Estimated by a model fitted to DFT

When tetragonal V$_{5}$Si$_{3}$(110) on cubic PbTe(110) is calculated with ML-estimated r²SCAN+rVV10 (remark: this method failed a lab check: work of separation), the separation work is 2.15 J m-2.